Estimated by a model fitted to DFT

CSi (F-43m, cubic), diffusion of interstitial chromium, 3C, q=0; surrogate hybrid DFT (HSE06); migration barrier 3.25 eV
cadmium telluride CdTe, diffusion of interstitial nitrogen, q=-3; estimated hybrid DFT (HSE06); migration barrier 1.35 eV
ordered In0.5Ga0.5As (P-4m2, tetragonal), diffusion of interstitial iron, ordered zinc-blende, q=+3; surrogate DFT (r2SCAN); migration barrier 0.8 eV
yttrium oxide Y2O3 (Ia-3, cubic), diffusion of interstitial nitrogen, bixbyite, q=+3; ML-DFT (r2SCAN); migration barrier 1.34 eV
zinc sulfide ZnS (F-43m, cubic), diffusion of interstitial bismuth, zinc-blende, q=-1; ML-estimated DFT (r2SCAN); migration barrier 0.86 eV
indium oxide In2O3 (Ia-3, cubic), diffusion of interstitial hydrogen, bixbyite, q=-1; ML-estimated DFT (r2SCAN); migration barrier 1.32 eV
indium gallium zinc oxide InGaZnO4 (P2/m, monoclinic), diffusion of interstitial calcium, ordered crystalline, q=+2; ML-predicted hybrid DFT (HSE06); migration barrier 1.13 eV
aluminum oxide Al2O3 (C2/m, monoclinic), vacancy-assisted diffusion of substitutional bromine on oxygen sites, θ-phase, q=+1; estimated DFT (r2SCAN); migration barrier 4.23 eV
O4SiZr (I4_1/amd, tetragonal), diffusion of interstitial germanium, zircon-type, q=0; surrogate hybrid DFT (HSE06); migration barrier 0.39 eV
Ge (Fd-3m), Au migration by the interstitial mechanism, diamond-cubic, charge +1; ML-DFT (r2SCAN); migration barrier 0.18 eV
AsB (F-43m, cubic), vacancy-assisted diffusion of substitutional nickel on boron sites, zinc-blende, q=-2; ML-estimated DFT (r2SCAN); migration barrier 3.43 eV
titanium oxide TiO2 (I4_1/amd, tetragonal), diffusion of interstitial vanadium, anatase, q=+2; ML-estimated DFT (r2SCAN); migration barrier 1.06 eV
tin oxide SnO2 (P4_2/mnm, tetragonal), diffusion of interstitial vanadium, rutile, q=+5; estimated DFT (r2SCAN); migration barrier 0.64 eV
ZrO2 (P42/nmc), Ni migration by the vacancy mechanism, tetragonal, on Zr's site, paired with a vacancy of Zr, charge +2; surrogate DFT (r2SCAN); migration barrier 3.45 eV
yttrium aluminum oxide Y3Al5O12 (Ia-3d, cubic), diffusion of interstitial tin, garnet, q=+4; ML-estimated DFT (r2SCAN); migration barrier 1.63 eV
titanium carbide TiC (Fm-3m, cubic), diffusion of interstitial helium, rock-salt; surrogate DFT (r2SCAN); migration barrier 0.97 eV